Within ML-r2SCAN+U, Fe3NbO8 (space group P1) is found to have an energy of formation of -1.83 eV/atom.

a Pd2Si(11-21)/GaBO3(10-14) stack was studied in ML-r2SCAN+rVV10 with HSE06 band edges (remark: this method failed a lab check), where its electron barrier equals 2.05 eV.

C5H9N2O8Tm(021) surface (space group C222_1) (from the bulk band edges) was studied in ML-r2SCAN (remark: 4f levels left out), where its ionization energy equals 7.14 eV.

BO0.797N0.468 glass was studied in ML-r2SCAN+rVV10 (remark: a learned potential made the glass), where its formation energy equals -1.86 eV/atom.

Within ML-r2SCAN+rVV10, Rb4Rh6Se13 (space group C2/c) is found to have an energy of formation of -0.73 eV/atom.

Within ML-PBEsol, Ca4Ac8Al2N7 (space group P-4m2) is found to have a phonon-limited resistivity at 300 K of 60 μΩ cm.

Within ML-r2SCAN+rVV10, a RbTmS2(0001)/SrSnO3(010) junction (remark: this method failed a lab check) is found to have a work of separation of 0.56 J/m².

Hf3Ni on amorphous ZrO2 was studied in ML-r2SCAN (remark: a learned potential made the glass; this method failed a lab check), where its effective work function equals 3.68 eV.

Within ML-r2SCAN+rVV10 with HSE06 band edges, an Ir(100)/Mg3NF3(100) stack (remark: this method failed a lab check) is found to have an electron barrier of 2.81 eV.

the ZnTe–In0.25Ga0.75P0.375Sb0.625 heterointerface grown on CdSe(110) was studied in ML-HSE06+SOC (remark: this method failed a lab check), where its electron barrier from the first layer into the second equals -1.00 eV.

Within ML-r2SCAN, TiMo2Al2(111) surface (space group P4/mmm) is found to have a work function of 4.46 eV.

Within ML-r2SCAN, a neutral Cu vacancy defect in CaAuCu3 (space group Cmcm) (Cu-rich growth conditions) is found to have a defect formation energy of 0.54 eV.

P63mc BeO(0001)A on I41/amd ScVO4(101), fit 3 was studied in ML-r2SCAN+rVV10 with HSE06 band edges, where its valence offset (film less substrate) equals 0.02 eV.

Within ML-r2SCAN, the interface between ScP and AlGaN2(10-10) is found to have an interface energy of 1.48 J/m².

Co2SnSe3 (space group P6_3/mmc) was studied in ML-r2SCAN, where its bulk modulus equals 76 GPa.

Within ML-r2SCAN+rVV10 with HSE06 band edges, Co(0001)/fluorite-type CeO2(110) is found to have an electron barrier of 0.79 eV.

a Ru4Si3(001)/MgAl2O4(100) stack was studied in ML-r2SCAN+rVV10 with HSE06 band edges (remark: this method failed a lab check), where its electron barrier equals 3.10 eV.

Within ML-HSE06 on a learned potential's paths, Te vacancy (Vac_Te) diffusion in Ca2Te3 (space group Pnma) (ion charge: -2, path: the easiest) is found to have a migration barrier of 0.49 eV.

Within ML-PBEsol+SOC, Ba2Ga10Co4PPb (space group R-3m) is found to have a phonon-limited resistivity at 300 K of 64 μΩ cm.

BaTi0.5Ge0.5O3/BiInO3 on K0.5Ag0.5NbO3(001) was studied in an ML model of a dielectric-dependent hybrid+SOC (remark: this method failed a lab check), where its electron barrier from the first layer into the second equals 0.08 eV.

Within ML-r2SCAN, Mg2ZnMoS6 (space group R3) (remark: without LO-TO splitting) is found to have a top optical phonon of 398 cm-1.

Si0.91B0.09O0.937N0.679 glass was studied in ML-r2SCAN+rVV10 (remark: a learned potential made the glass), where its density equals 2.57 g/cm³.

Ti2Fe4Ni3SnOs2O10 (space group P4/nmm) was studied in ML-r2SCAN, where its estimated band gap equals 0.00 eV.

a TiC(100)/Si2CN4(100) junction was studied in ML-r2SCAN+rVV10 (remark: this method failed a lab check), where its work of separation equals 1.27 J/m².